These calculated values have been blurred a little, so none is exact

Sc2O3, F in interstitial configuration in the -1 charge state, bixbyite / approximate r2SCAN / migration barrier (in all three dimensions) 1.96 eV
Y2O3, interstitial Hf atom carrying total charge +4, bixbyite / approximate r2SCAN (remark: r2SCAN's barrier changed by -0.49 eV from the smaller supercell to the larger, so it may not be converged in the cell's size; In r2SCAN a form with the displaced host atom further from the guest, or the host further rearranged, lies up to 0.4 eV below the lowest compact form) / migration barrier (in all three dimensions) 1.76 eV